Estimates, from a fitted model

Columns: ML-estimated formation enthalpy per atom [eV/atom]; ML-estimated bulk modulus K [GPa]; ML-estimated Young's modulus [gigapascals]; ML-estimated atomic volume [Å³ per atom]; ML-estimated θ_D [K]
Zr3H2O7: -3.11, 150, 181, 10.49, 540
rubidium zirconium rhenium chloride (Rb2Zr0.992Re0.008Cl6): -2.25, 13, 18.6, 29.2, 170
ZnH6SeO7: -1.11, 34, 41.6, 9.68, 350
PdBr4 (Cmmm): -0.26, 15, 19.8, 28.5, 130
Si0.98Al0.02O2: -3.14, 47, 95, 13.22, 590
trigonal Cs2SiCl6 (P-3m1, trigonal): -1.90, 11, 13.6, 29.9, 140
Tb-Ti-Ni compound TbTi2Ni: -0.23, 90, 75, 18.73, 260
tetragonal VGe2 (vanadium digermanide) (I4/mmm, tetragonal): -0.16, 130, 254, 14.91, 500